We used a machine-learned model to estimate what the named method would give for every value below; these are not calculations or measurements. Some random noise has been added.

The ML-predicted HSE06 data give the binding energy (drop in energy from two distant neutral defects to one neutral pair) for a pair of adjacent defects in SiGe comprising Ba occupying one Ge site and Br at a site normally held by Si as 3.49 eV.
With the ML-predicted HSE06 functional, the defect-pair binding energy (all species neutral, positive for attraction) for the nearest-neighbour pair of substitutional Ru and the Sb-on-Ge substitution in Ge (Fd-3m) works out to about 1.4 eV.
ML-predicted HSE06 neutral-pair binding energy (positive when the pair is more stable than its separate neutral parts) for the nearest-neighbour pair of the Zr_Ge substitutional defect and the O_Ge substitutional defect in SiGe, ordered as zinc blende (the real alloy is random): about 1.7 eV.
What does ML-predicted HSE06 give for the interstitial trapping energy (energy before capture minus energy after, neutral charge states throughout) of the complex formed when Ag at an interstitial site joins the vacancy-centred P2V cluster in Si (Fd-3m)? 4.0 eV.
In the ML-predicted HSE06 description of a pair of adjacent defects in germanium comprising a substitutional Cr atom and the Mn interstitial, the binding energy (drop in energy from two distant neutral defects to one neutral pair) is 2.58 eV.
Density functional theory with ML-predicted HSE06 puts the binding energy (energy released when two neutral defects form a neutral pair) for SiGe, ordered as zinc blende (the real alloy is random) containing one Sr atom in place of a host Si atom and the V_Si defect as nearest neighbours at 2.67 eV.
The table lists the ML-predicted HSE06 neutral-interstitial binding energy for Si (Fd-3m) containing the Au_i defect attached to a vacancy with four S on neighbouring lattice sites as 1.37 eV.
Turning to the B interstitial and Ba on the Ge sublattice on neighbouring sites in SiGe, ordered as zinc blende (the real alloy is random), the ML-predicted HSE06 binding energy (cost of moving the two defects far apart, all species neutral) amounts to about 3.29 eV.
Within ML-predicted HSE06, the binding energy (separated minus paired, all defects neutral) for one Cu atom in place of a host Ge atom directly beside a single F atom replacing Ge in Ge comes to 1.6 eV.
